ML estimates for materials that may not exist (not first-principles results):

ML-r2SCAN meta-GGA predicts that MgTa₂VN₄ (space group #164) has an elastic stiffness constant C12 of 145 GPa.
ML-r²SCAN+rVV10 gives Co₅SiP₂ (space group #55) a ħω of the lowest plasmon of 22.4 eV.
ML-r²SCAN+U and HSE06 gives Li2AgH2F8 (space group C2/m) an index of refraction (n) of 1.587.
ML-r2SCAN meta-GGA predicts that Be₃Al₂GaH₁₅ (space group #20) has a m_e*[001] of 0.78 m0.
ML-r²SCAN+rVV10 shifted to the HSE06 gap predicts that KRb3H4 (space group I4/mmm) has a long-wavelength refractive index of 1.61.
ML-r²SCAN+U shifted to the HSE06 gap predicts that Ba3Mn2HfO9 (space group P-3m1) has an ideal solar cell efficiency η (thickness L = 0.5 μm, direct absorption) of 4.0 %.
ML-HSE06 hybrid DFT gives Dy₃CuGeSe₇ (space group #173) a clamped-ion polarisability of 46.6 Å³ per formula unit.
ML-r2SCAN meta-GGA predicts that La₂Cu₆AlSi (space group #12) has a density of states at the Fermi level of 0.528 per eV per atom.
ML-r2SCAN meta-GGA predicts that Li2CuSeS4 (space group I-4) has a solar absorptance of an opaque sample of 72.6 %.
ML-r2SCAN meta-GGA gives CdMg12Te10S3 (space group R3) an average volume per atom of 31.5 Å3/atom.
ML-r2SCAN meta-GGA predicts that Y₂NbPd₉ (space group #123) has a wavelength at the reflectance minimum of 467 nm.
ML-r2SCAN meta-GGA predicts that PdP₅Au₂ (space group #55) has an imaginary part of the interband dielectric function at 1.5 eV of 13.0.